Crystal & Symmetry & Method & Remark & Result \\
\hline
amorphous 51.7Nb2O5·17.8Ta2O5·30.5TiO2 & - & ML-r2SCAN with HSE06's shift & a learned potential made the glass; this method failed a lab check & predicted Tauc band gap 4.17 eV \\
amorphous 70.9HfO2·14.3Y2O3·14.9ZrO2 & - & ML-r2SCAN+rVV10 & a learned potential made the glass & density (d) 7.95 g/cm3 \\
amorphous W60Hf40 & - & ML-r²SCAN & a learned potential made the glass & density (d) 16.04 g/cm3 \\
amorphous Ge24B50H26 (2.100 g/cc) & - & ML-r2SCAN+rVV10 & a learned potential made the glass & Young's modulus 130 GPa \\
diamond(111) contacted by TiSb2 & - & ML-r2SCAN with HSE06 band edges & this method failed a lab check & Schottky barrier to the conduction band 3.93 eV \\
amorphous B19C9N40H32 (2.038 g/cc) & - & ML-r2SCAN+rVV10 & a learned potential made the glass & energy of formation from the elements -0.65 eV per atom \\
amorphous Ge47S53 & - & ML-r2SCAN+D3 & a learned potential made the glass & predicted E_g excluding tail states 1.80 eV \\
RhK2O3 & P63/mcm & ML-HSE & - & electronic part of the relative permittivity (ε_el) 5.47 \\